Estimates from a network trained on simulations for real and hypothetical materials (not simulated directly):

| Crystal | Space group | Case | Theory | Remark | Result |
|---|---|---|---|---|---|
| Bi3Nb2O10 | P4122 | - | ML-r²SCAN | - | phonon contribution to the Helmholtz free energy (T = 100 K) 52.3 meV per atom |
| Zr4SnMg2 | Cmcm | - | ML-r²SCAN | - | real permittivity ε′ at 633 nm -0.6 |
| junction between GaSb and InSb (substrate: InP0.1875Sb0.8125(001)) | - | - | ML-HSE06 + spin-orbit coupling | - | predicted Eg(InSb) 0.108 eV |
| C12H25NO13 | P1 | - | ML-r²SCAN+rVV10 shifted to the HSE06 gap | - | lowest photon energy with direct absorption coefficient α_dir ≥ 1 μm⁻¹ 6.66 eV |
| Sr2ZrO4 | Pna21 | Nb substitutional on Zr, at the allowed chemical potentials that minimize its formation energy | ML-r²SCAN with HSE06 band edges | further charges may be stable | charge-state 0 formation energy (EF at the VB maximum) 1.09 eV |
| Y2CrVS7 | P-43m | - | ML-r²SCAN+U | - | maximum atomic magnetic moment μ_max 2.75 μ_B |
| ZrTiZn | I4mm | - | ML-r²SCAN | - | resistivity × MFP, worst axis 19.9 ×10⁻¹⁶ Ω m² |
| IrPtSn4 | P2/m | - | ML-r²SCAN+rVV10 | - | reflectance at 550 nm 48.2 % |